Crystal  Space group  Case  Functional  Remark  Result
single-layer α-In2Se3 (octahedral In down) in contact with Pd(100)  -  -  ML-r2SCAN+rVV10 with HSE06 band edges  this method failed a lab check  electron barrier -0.2 eV
Rb2Fe2SnSi5O16  P1, triclinic  -  ML-r2SCAN+U  without LO-TO splitting  highest zone-center phonon frequency 1130 cm⁻¹
Zn2ScO3Cl(100) surface  P4/nmm, tetragonal  from the bulk band edges  ML-r2SCAN  -  ionization potential 6.3 eV
In31Bi29O  Cm  -  ML-r2SCAN+rVV10  -  formation energy -0.1 eV per atom